Properties predicted by machine learning (not first-principles results):

Within ML-r2SCAN+SOC, monoclinic C$_2$H$_8$AuClN$_4$S$_2$ (space group No. 15) is found to have a SOC-induced valence-band spin splitting of 0.00 meV.
Within ML-r2SCAN+SOC, C8H12NO5PHf2 (space group P21/m) is found to have a SOC-induced valence-band spin splitting of 0.00 meV.